Within ML-DFT (r2SCAN), a-SiO<sub>2</sub>/(P,Ti)O<sub>x</sub>/a-HfO<sub>2</sub> (P:Ti = 75:25 in the interlayer) (remark: a learned potential made the glass; this method failed a lab check; the HfO2 is largely crystalline) is found to have a threshold voltage shift of -0.424 V. BeO_x-inserted amorphous SiO<sub>2</sub>/HfO<sub>2</sub> was studied in ML-DFT (r2SCAN) (remark: a learned potential made the glass; this method failed a lab check; the HfO2 is largely crystalline), where its threshold voltage shift equals 0.054 V. Within ML-DFT (r2SCAN), a-SiO<sub>2</sub>/(Zr,Sc)O<sub>x</sub>/a-HfO<sub>2</sub> (Zr:Sc = 75:25 in the interlayer) (remark: a learned potential made the glass; this method failed a lab check; the HfO2 is largely crystalline) is found to have a threshold voltage shift of -0.087 V. Within ML-DFT (r2SCAN), a-SiO<sub>2</sub>/(Ca,Na)O<sub>x</sub>/a-HfO<sub>2</sub> (Ca:Na = 75:25 in the interlayer) (remark: a learned potential made the glass; this method failed a lab check; the HfO2 is largely crystalline) is found to have a threshold voltage shift of -1.096 V. Within ML-DFT (r2SCAN), a-SiO<sub>2</sub>/(Nb,Ce)O<sub>x</sub>/a-HfO<sub>2</sub> (Nb:Ce = 75:25 in the interlayer) (remark: a learned potential made the glass; this method failed a lab check; the HfO2 is largely crystalline) is found to have a threshold voltage shift of -0.384 V. Within ML-DFT (r2SCAN), a-SiO<sub>2</sub>/(B,Sn)O<sub>x</sub>/a-HfO<sub>2</sub> (B:Sn = 50:50 in the interlayer) (remark: a learned potential made the glass; this method failed a lab check; the HfO2 is largely crystalline) is found to have a threshold voltage shift of -0.084 V. a-SiO<sub>2</sub>/(Li,V)O<sub>x</sub>/a-HfO<sub>2</sub> (Li:V = 75:25 in the interlayer) was studied in ML-DFT (r2SCAN) (remark: a learned potential made the glass; this method failed a lab check; the HfO2 is largely crystalline), where its threshold voltage shift equals -0.825 V. a-SiO<sub>2</sub>/(V,Sr)O<sub>x</sub>/a-HfO<sub>2</sub> (V:Sr = 75:25 in the interlayer) was studied in ML-DFT (r2SCAN) (remark: a learned potential made the glass; this method failed a lab check; the HfO2 is largely crystalline), where its threshold voltage shift equals -0.470 V. Within ML-DFT (r2SCAN), amorphous SiO2/HfO2 with an oxide layer of 50% Be and 50% Gd (remark: a learned potential made the glass; this method failed a lab check; the HfO2 is largely crystalline) is found to have a threshold voltage shift of -0.230 V. Within ML-DFT (r2SCAN), a-SiO<sub>2</sub>/(Ti,V)O<sub>x</sub>/a-HfO<sub>2</sub> (Ti:V = 75:25 in the interlayer) (remark: a learned potential made the glass; this method failed a lab check; the HfO2 is largely crystalline) is found to have a threshold voltage shift of -0.172 V. a-SiO<sub>2</sub>/(Sc,La)O<sub>x</sub>/a-HfO<sub>2</sub> (Sc:La = 75:25 in the interlayer) was studied in ML-DFT (r2SCAN) (remark: a learned potential made the glass; this method failed a lab check; the HfO2 is largely crystalline), where its threshold voltage shift equals -0.282 V. amorphous SiO2/HfO2 with an oxide layer of 75% La and 25% Yb was studied in ML-DFT (r2SCAN) (remark: a learned potential made the glass; this method failed a lab check; the HfO2 is largely crystalline), where its threshold voltage shift equals -0.557 V. Within ML-DFT (r2SCAN), a-SiO<sub>2</sub>/(La,Ga)O<sub>x</sub>/a-HfO<sub>2</sub> (La:Ga = 50:50 in the interlayer) (remark: a learned potential made the glass; this method failed a lab check; the HfO2 is largely crystalline) is found to have a threshold voltage shift of -0.363 V. Within ML-DFT (r2SCAN), a-SiO<sub>2</sub>/(Nb,N)O<sub>x</sub>/a-HfO<sub>2</sub> (Nb:N = 75:25 in the interlayer) (remark: a learned potential made the glass; this method failed a lab check; the HfO2 is largely crystalline) is found to have a threshold voltage shift of -0.356 V. Within ML-DFT (r2SCAN), a-SiO<sub>2</sub>/(Ge,Dy)O<sub>x</sub>/a-HfO<sub>2</sub> (Ge:Dy = 75:25 in the interlayer) (remark: a learned potential made the glass; this method failed a lab check; the HfO2 is largely crystalline) is found to have a threshold voltage shift of -0.130 V. a-SiO<sub>2</sub>/(Zr,Ge)O<sub>x</sub>/a-HfO<sub>2</sub> (Zr:Ge = 75:25 in the interlayer) was studied in ML-DFT (r2SCAN) (remark: a learned potential made the glass; this method failed a lab check; the HfO2 is largely crystalline), where its threshold voltage shift equals -0.095 V.